Estimates for ideal, clean interfaces

Fm-3m BaO(100) on I41/amd TiO2(112) | surrogate r²SCAN+rVV10 | work of separation: 0.6 J/m²
NiSb2 (010)/La2Sn2O7 (100) interface | surrogate r²SCAN+rVV10 (remark: this method failed a lab check: work of separation) | work of separation: 0.8 J/m²
Mg (0001) on LaScO3 (010) | surrogate r²SCAN+rVV10 (remark: this method failed a lab check: a work of adhesion's change between two substrates) | work of separation: 1.5 J/m²
I-4 Cu2ZnSnSe4(100) on Pm-3m SrTiO3(110) | surrogate r²SCAN+rVV10 | work of separation: 0.4 J/m²
WC (10-11)/LaCuO2 (01-12) interface | surrogate r²SCAN+rVV10 (remark: this method failed a lab check: work of separation) | work of separation: 2 J/m²
Be (0001) on CaO (001) | surrogate r²SCAN+rVV10 (remark: this method failed a lab check: a work of adhesion's change between two substrates) | work of separation: 0.7 J/m²
Pm-3m MgAu(100) on Cmcm TiSi2(010) | surrogate r²SCAN+rVV10 | work of separation: 2.4 J/m²
Ta5B6 (010)/HgF2 (110) interface | surrogate r²SCAN+rVV10 (remark: this method failed a lab check: work of separation) | work of separation: 2.8 J/m²
ZnSnP2 (101)/monoclinic Ga2O3 (100) interface | surrogate r²SCAN+rVV10 | work of separation: 0.4 J/m²
Im-3m Nb(100) on I4/mmm SnF4(001) | surrogate r²SCAN+rVV10 (remark: this method failed a lab check: work of separation) | work of separation: 2.9 J/m²
YGe (001)/Ta2Te3 (20-1) interface | surrogate r²SCAN+rVV10 | work of separation: 0.9 J/m²
Ta (111)/W2B (001) interface | surrogate r²SCAN+rVV10 | work of separation: 5.5 J/m²
Ru2B3 (10-11)/AlB2 (0001) interface | surrogate r²SCAN+rVV10 | work of separation: 4 J/m²
Pd3B (010)/LaMg (111) interface | surrogate r²SCAN+rVV10 | work of separation: 3.6 J/m²
AcH2 (110)/RbCl (110) interface | surrogate r²SCAN+rVV10 (remark: this method failed a lab check: work of separation) | work of separation: 0.4 J/m²
Nb5Te4 (110)/Tb (0001) interface | surrogate r²SCAN+rVV10 | work of separation: 1.8 J/m²
Sn (100)/ScGe (111) interface | surrogate r²SCAN+rVV10 | work of separation: 1.3 J/m²
Cmcm AgCuS(010) on P4/nmm SrHCl(001) | surrogate r²SCAN+rVV10 | work of separation: 0.4 J/m²
CuSe2 (101)/MgSe2 (100) interface | surrogate r²SCAN+rVV10 (remark: this method failed a lab check: work of separation) | work of separation: 0.7 J/m²
CrB (111)/CuGaS2 (103) interface | surrogate r²SCAN+rVV10 (remark: this method failed a lab check: work of separation) | work of separation: 1.8 J/m²
YbHg (100)/Hf (10-11) interface | surrogate r²SCAN+rVV10 | work of separation: 2.6 J/m²
Cu (110)/TiNiSn (110) interface | surrogate r²SCAN+rVV10 (remark: this method failed a lab check: work of separation) | work of separation: 2.9 J/m²
Ag (001) on BeAl2O4 (101) | surrogate r²SCAN+rVV10 (remark: this method failed a lab check: a work of adhesion's change between two substrates) | work of separation: 0.8 J/m²
CuAu (110)/LuRh2 (111) interface | surrogate r²SCAN+rVV10 | work of separation: 3.4 J/m²